- hexagonal Ca2Au6Cd9 (P6/mmm, no. 191): ML-DFT-r2SCAN DOS(E_F) 0.34 per eV per atom
- ussingite (Na2AlSi3O8(OH)): ML-r²SCAN shifted to the HSE06 gap ideal solar cell efficiency for a 0.5 μm thick absorber with direct absorption only 0 %